Estimates, from a fitted model

# ML-estimated band gap [eV]; ML-estimated T_m [K]; ML-estimated enthalpy of formation from the elements [eV/atom]
H₄Ba₃Li₄F₄O₄: 6.58 980 -2.58
Sn₂SbS₁.₅₆Se₀.₄₄I₃: 1.55 680 -0.40
InSnSbSe: 0.27 840 -0.30
Zn₁.₉₇Cu₀.₀₃SiO₄: 5.14 1800 -2.42
LiLaSe₂ (lithium lanthanum selenide): 2.56 1600 -1.95
tetragonal BaSiAg₂S₄ (I-42m): 2.39 1300 -1.06
KPrZnTe₃ (potassium praseodymium zinc telluride): 1.72 1300 -1.23
Te0.3C0.7O2: 4.44 670 -1.21
CaZrGe2O7: 5.41 1800 -2.77
Al3Sb3P2Pb3O20: 3.85 1400 -2.24
rhombohedral Zn₂Bi₂S₅ (zinc bismuth sulfide) (R3m): 1.53 1100 -0.56
F₂: 6.13 78 -0.22
MgOSSr: 4.21 1800 -2.56
Na₀.₈Ag₀.₂I (sodium silver iodide): 4.17 710 -1.23
K₃Pr₃P₄S₁₆: 3.14 1200 -1.31
LiW3S3BrCl12: 2.14 470 -0.96